1. Ti<sub>2</sub>Ta<sub>3</sub>Ir (P6<sub>3</sub>/mmc): ML-DFT (r2SCAN) bulk elastic modulus 199 GPa
2. Sr(OH)F (Pnma): ML-DFT (r2SCAN) bulk elastic modulus 52 GPa